Calculated results with some random noise added

Within approximate HSE06, a missing O atom beside Ba at a Hf site in monoclinic HfO2 is found to have a complex binding energy with E_F at mid-gap of 3.07 eV. One Zn atom in place of a host Si atom and the Si_i defect side by side in diamond cubic Si [Fd-3m] was studied in approximate HSE06 (remark: Zn_Si–Si_i(0) has rearranged away from the named sites), where its binding energy (positive if they attract) (between neutral defects) equals 3.93 eV. Within approximate HSE06, Y on Al's site next to a vacancy of O in α-Al2O3 (remark: a lower state of Y_Al–v_O(+3) may be missing) is found to have a binding energy of the complex formed via Y_Al(+1) + v_O(+2) → Y_Al–v_O(+3) of 0.66 eV. Within approximate r2SCAN, K migration by the interstitial mechanism in BAs [F-43m] (zinc-blende, charge +1) is found to have an activation energy for migration (in all three dimensions) of 1.38 eV. The Hf_Al-H_i pair in wurtzite AlN was studied in approximate HSE06, where its fixed-charge binding energy (q = -1) equals 0.84 eV. B occupying one Si site adjacent to Y at a site normally held by Hf in HfSiO4 [I41/amd] was studied in approximate HSE06, where its fixed-charge binding energy (q = 0) equals 1.45 eV. An extra C atom between lattice sites paired with the C_i defect at nearest-neighbour distance in C [Fd-3m] was studied in approximate HSE06, where its position of the +1/0 level above the VBM equals 0.57 eV. A complex of a vacant N site and C on the N sublattice at nearest-neighbour separation in beta-Si3N4 was studied in approximate HSE06, where its binding energy (positive if they attract) (C_N(+1) + v_N(+1) → C_N–v_N(+2)) equals 0.35 eV. A vacant N site in wurtzite GaN [P63mc] was studied in approximate HSE06, where its CBM-referenced depth of ε(+3/+1) equals 2.32 eV. Within approximate r2SCAN, silicon migration by the interstitial mechanism in ZnS [F-43m] (zinc-blende, charge 0) (remark: At the highest saddle the closed shell isn't the lowest electronic state) is found to have a rate-limiting migration barrier (in all three dimensions) of 0.48 eV. The first-neighbour pair formed by substitutional P on the Ge site and C occupying one Si site in zinc-blende SiGe (an ordered alloy) was studied in approximate HSE06 (remark: C_Si–P_Ge(+1) can rearrange into a lower defect; C_Si–P_Ge(0) can rearrange into a lower defect), where its (+1/0) level measured from the valence band maximum equals 0.84 eV. Within approximate HSE06, a single W atom replacing In in the first coordination shell of one Mg atom in place of a host Zn atom in InGaZnO4 [P2/m] (an ordered alloy) is found to have a fixed-charge binding energy (q = +1) of 0.55 eV.